Surrogate-model predictions

surrogate r2SCAN+rVV10 run on fcc Rh (110)/hexagonal LaSeF (0001) junction (remark: this method failed a lab check: work of separation) finished: work per unit area to separate the interface into two free surfaces = 1.17 J m⁻²
surrogate r2SCAN+rVV10 run on I4/mcm Zr2Si(101) on P-3m1 ZrS2(0001) (remark: this method failed a lab check: work of separation) finished: work per unit area to separate the interface into two free surfaces = 1.64 J m⁻²
surrogate r2SCAN+rVV10 run on CaCu5-type YCo5 (0001)/tetragonal InGaAs2 (100) [zincblende (110)] junction (remark: this method failed a lab check: work of separation) finished: work per unit area to separate the interface into two free surfaces = 2.24 J m⁻²
surrogate r2SCAN+rVV10 run on rhombohedral MgB9N (0001)/α-AlAsO4 (0001) junction finished: work per unit area to separate the interface into two free surfaces = 1.76 J m⁻²
surrogate r2SCAN+rVV10 run on L12 NbIr3 (100)/tetragonal WSi2 (110) junction finished: work per unit area to separate the interface into two free surfaces = 5.44 J m⁻²
surrogate r2SCAN+rVV10 run on Tl (0001)–baddeleyite-type HfO2 (−111) interface (remark: this method failed a lab check: a work of adhesion's change between two substrates) finished: reversible work per unit area to separate the interface into two free surfaces = 0.54 J m⁻²
surrogate r2SCAN+rVV10 run on cubic NaCl (100)/tetragonal SrHCl (001) junction finished: work per unit area to separate the interface into two free surfaces = 0.55 J m⁻²
surrogate r2SCAN+rVV10 run on hexagonal Co (0001)/tetragonal Cu2HgSiTe4 (110) junction (remark: this method failed a lab check: work of separation) finished: work per unit area to separate the interface into two free surfaces = 1.54 J m⁻²
surrogate r2SCAN+rVV10 run on fcc Al (100)/cubic MgAg (111) junction finished: work per unit area to separate the interface into two free surfaces = 1.93 J m⁻²
surrogate r2SCAN+rVV10 run on Pm-3m LiTl(110) on Im-3m W(111) finished: work per unit area to separate the interface into two free surfaces = 2.46 J m⁻²
surrogate r2SCAN+rVV10 run on A15 Nb3Te (100)/cubic AuZn (110) junction finished: work per unit area to separate the interface into two free surfaces = 2.74 J m⁻²
surrogate r2SCAN+rVV10 run on fcc Al (111)/orthorhombic ZrSi (001) junction finished: work per unit area to separate the interface into two free surfaces = 2.41 J m⁻²
surrogate r2SCAN+rVV10 run on tetragonal PdHg (111)/C40 TaGe2 (0001) junction finished: work per unit area to separate the interface into two free surfaces = 2.65 J m⁻²
surrogate r2SCAN+rVV10 run on Rh (001)–BeAl2O4 (100) interface (remark: this method failed a lab check: a work of adhesion's change between two substrates) finished: reversible work per unit area to separate the interface into two free surfaces = 1.98 J m⁻²
surrogate r2SCAN+rVV10 run on rhombohedral KLaTe2 (01-12)/tetragonal Sr4P2O (101) junction finished: work per unit area to separate the interface into two free surfaces = 0.65 J m⁻²
surrogate r2SCAN+rVV10 run on Fm-3m Na2Se(110) on F-43m AlP(110) finished: work per unit area to separate the interface into two free surfaces = 0.68 J m⁻²
surrogate r2SCAN+rVV10 run on Tl (0001)–NiGe (111) interface (remark: this method has passed no lab check, and failed one on pairs that react) finished: reversible work per unit area to separate the interface into two free surfaces = 1.19 J m⁻²
surrogate r2SCAN+rVV10 run on RuAl (110)–β-gallia-type Ga2O3 (100) interface (remark: this method failed a lab check: a work of adhesion's change between two substrates) finished: reversible work per unit area to separate the interface into two free surfaces = 1.15 J m⁻²
surrogate r2SCAN+rVV10 run on orthorhombic LaRh (001)/fcc Cu (110) junction finished: work per unit area to separate the interface into two free surfaces = 2.71 J m⁻²
surrogate r2SCAN+rVV10 run on orthorhombic Cu2GeTe3 (010)/perovskite LaLuO3 (100) junction (remark: this method failed a lab check: work of separation) finished: work per unit area to separate the interface into two free surfaces = 0.98 J m⁻²
surrogate r2SCAN+rVV10 run on hexagonal ScB2 (10-11)/perovskite GdGaO3 (100) junction (remark: this method failed a lab check: work of separation) finished: work per unit area to separate the interface into two free surfaces = 2.11 J m⁻²
surrogate r2SCAN+rVV10 run on tetragonal CoPt (100)/cubic Nb3Sn (110) junction finished: work per unit area to separate the interface into two free surfaces = 4.98 J m⁻²
surrogate r2SCAN+rVV10 run on hexagonal Mg (0001)/tetragonal SnO (001) junction (remark: this method failed a lab check: work of separation) finished: work per unit area to separate the interface into two free surfaces = 0.36 J m⁻²
surrogate r2SCAN+rVV10 run on hexagonal NiAs (10-10)/tetragonal TaTe4 (100) junction finished: work per unit area to separate the interface into two free surfaces = 0.39 J m⁻²
surrogate r2SCAN+rVV10 run on tetragonal Zr2Si (001)/tetragonal WSi2 (001) junction finished: work per unit area to separate the interface into two free surfaces = 4.39 J m⁻²
surrogate r2SCAN+rVV10 run on tetragonal Fe2B (101)/bcc V (110) junction finished: work per unit area to separate the interface into two free surfaces = 5.48 J m⁻²
surrogate r2SCAN+rVV10 run on rock-salt LiI (110)/tetragonal AuI (001) junction finished: work per unit area to separate the interface into two free surfaces = 0.16 J m⁻²
surrogate r2SCAN+rVV10 run on tetragonal CuAu (101)/tetragonal MgH2 (110) junction (remark: this method failed a lab check: work of separation) finished: work per unit area to separate the interface into two free surfaces = 1.14 J m⁻²
surrogate r2SCAN+rVV10 run on orthorhombic Cu3Sn (021)/bcc Na (100) junction finished: work per unit area to separate the interface into two free surfaces = 1.3 J m⁻²
surrogate r2SCAN+rVV10 run on cubic CoAl (110)/cubic LaZn (100) junction finished: work per unit area to separate the interface into two free surfaces = 2.86 J m⁻²
surrogate r2SCAN+rVV10 run on cubic Ta3Al2C (100)/hexagonal TaB2 (10-12) junction finished: work per unit area to separate the interface into two free surfaces = 4.36 J m⁻²
surrogate r2SCAN+rVV10 run on TiN (001)–SrSnO3 (001) interface (remark: this method failed a lab check: a work of adhesion's change between two substrates) finished: reversible work per unit area to separate the interface into two free surfaces = 2.12 J m⁻²